# Values estimated by a neural network for materials that may not exist (not first-principles results)

We ran ML-r2SCAN on amorphous Al0.77Y0.16Si0.07O1.53 (remark: a learned potential made the glass) and found that its estimated bandgap energy with band tails included is 4.27 eV.
When amorphous S0.53Ge0.28Se0.16Si0.03 is calculated with ML-r2SCAN+D3 (remark: a learned potential made the glass), the estimated Eg excluding tail states is 2.21 eV.
We ran ML-HSE06 on amorphous Mg49Sb43Ti8 oxynitride with 14% N (remark: a learned potential made the glass) and found that its estimated bandgap energy with band tails included is 3.31 eV.
We ran ML-HSE06 on amorphous S0.46Si0.22As0.21Ga0.07Se0.04 (remark: a learned potential made the glass) and found that its estimated Eg excluding tail states is 2.67 eV.
When amorphous Ga0.57Se0.2Sb0.12Te0.11 is calculated with ML-r2SCAN+D3 (remark: a learned potential made the glass), the estimated Eg excluding tail states is 1.44 eV.
When amorphous aluminum silicon oxynitride (Si/(Al+Si) = 0.35, N/(N+O) = 0.21) is calculated with ML-r2SCAN (remark: a learned potential made the glass), the estimated bandgap energy with band tails included is 3.51 eV.
We ran ML-r2SCAN+D3 on amorphous As0.45Te0.34Si0.21 (remark: a learned potential made the glass) and found that its estimated Eg excluding tail states is 1.26 eV.
We ran ML-r2SCAN on amorphous silicon scandium oxynitride (Sc/(Si+Sc) = 0.44, N/(N+O) = 0.22) (remark: a learned potential made the glass) and found that its estimated bandgap energy with band tails included is 3.33 eV.
When amorphous Sb0.51S0.4Te0.09 is calculated with ML-r2SCAN+D3 (remark: a learned potential made the glass), the estimated Eg excluding tail states is 1.31 eV.
When amorphous Si0.79Y0.21O1.9 is calculated with ML-r2SCAN (remark: a learned potential made the glass), the estimated bandgap energy with band tails included is 4.81 eV.
We ran ML-HSE06 on amorphous Au53Ta36La11 oxynitride with 16% N (remark: a learned potential made the glass) and found that its estimated bandgap energy with band tails included is 3.14 eV.
When amorphous Ge0.85S0.15 is calculated with ML-r2SCAN+D3 (remark: a learned potential made the glass), the estimated Eg excluding tail states is 1.28 eV.
When amorphous silicon tantalum scandium oxynitride (Ta/(Si+Ta+Sc) = 0.32, Sc/(Si+Ta+Sc) = 0.09, N/(N+O) = 0.3) is calculated with ML-HSE06 (remark: a learned potential made the glass), the estimated bandgap energy with band tails included is 3.57 eV.
When amorphous Si0.63La0.19Y0.18O1.81 is calculated with ML-r2SCAN (remark: a learned potential made the glass), the estimated bandgap energy with band tails included is 4.59 eV.
We ran ML-HSE06 on amorphous silicon tantalum aluminum oxynitride (Ta/(Si+Ta+Al) = 0.09, Al/(Si+Ta+Al) = 0.06, N/(N+O) = 0.2) (remark: a learned potential made the glass) and found that its estimated bandgap energy with band tails included is 3.88 eV.
We ran ML-HSE06 on amorphous silicon yttrium oxynitride (Y/(Si+Y) = 0.16, N/(N+O) = 0.32) (remark: a learned potential made the glass) and found that its estimated bandgap energy with band tails included is 4.59 eV.
We ran ML-r2SCAN on amorphous La0.52Si0.29Al0.19O1.65 (remark: a learned potential made the glass) and found that its estimated bandgap energy with band tails included is 4.39 eV.
When amorphous Si75La13Mo12 oxide is calculated with ML-r2SCAN (remark: a learned potential made the glass), the estimated bandgap energy with band tails included is 3.38 eV.
When amorphous Si0.34Mg0.33Y0.33O1.51 is calculated with ML-HSE06 (remark: a learned potential made the glass), the estimated bandgap energy with band tails included is 5.41 eV.
We ran ML-HSE06 on amorphous strontium silicon yttrium oxynitride (Si/(Sr+Si+Y) = 0.48, Y/(Sr+Si+Y) = 0.03, N/(N+O) = 0.2) (remark: a learned potential made the glass) and found that its estimated bandgap energy with band tails included is 4.06 eV.
When amorphous Al55Si33Ti12 oxide is calculated with ML-HSE06 (remark: a learned potential made the glass), the estimated bandgap energy with band tails included is 4.49 eV.
When amorphous silicon aluminum oxynitride (Al/(Si+Al) = 0.13, N/(N+O) = 0.3) is calculated with ML-r2SCAN (remark: a learned potential made the glass), the estimated bandgap energy with band tails included is 3.90 eV.
When amorphous Te0.41As0.24Si0.18Se0.17 is calculated with ML-r2SCAN+D3 (remark: a learned potential made the glass), the estimated Eg excluding tail states is 1.35 eV.
When amorphous As0.6S0.23Sb0.17 is calculated with ML-r2SCAN+D3 (remark: a learned potential made the glass), the estimated Eg excluding tail states is 1.31 eV.